{"formula": "KSiBO4", "sg": "I-4, no. 82", "case": "(100) slab", "xc": "ML-r²SCAN+rVV10", "ionization potential [eV]": 6.65}